formula & symmetry & theory & remark & estimated least direct gap slope with log volume [eV] \\
\hline
Br12NiSc7 & R-3 & ML-r2SCAN+rVV10 & - & 0.69 \\
CaFeMgO8P2 & P-1 & ML-r2SCAN+U & - & 0.35 \\
O8Pt2ScV & P4/ncc & ML-r2SCAN+rVV10 & - & -0.70 \\
CuMg2O7Si2 & P2_1/c & ML-r²SCAN & - & 0.31 \\
BLu3O8Y & P1 & ML-r²SCAN & - & 1.04 \\
As4CdGe2Mg & I-4 & ML-r2SCAN+rVV10 & - & -5.93 \\
La2O7S4Te & P4_2/mnm & ML-r2SCAN+U & - & -1.60 \\
HfMo3O6 & P63/mcm & ML-r2SCAN+U & - & 0.22 \\
ErGeKSe4 & P2_1 & ML-r2SCAN+rVV10 & 4f levels left out & 1.25 \\
SrCaV4F24 & P2/c & ML-r2SCAN+rVV10 & - & 0.15 \\
HgO7P2Zr & C2/c & ML-r²SCAN & - & -0.57 \\
Cl4CoF24Hg & P1 & ML-r²SCAN & - & 0.23 \\
Cl9K3Ti2 & P2_1 & ML-r2SCAN+U+rVV10 & - & 0.75 \\
B2BaS6Te2 & P-1 & ML-r2SCAN+rVV10 & - & 2.59 \\
AlTe & C2/m & ML-r2SCAN+rVV10 & - & 1.71 \\
O9Sr2Ta2Ti & Cc & ML-r2SCAN+U & - & -1.09 \\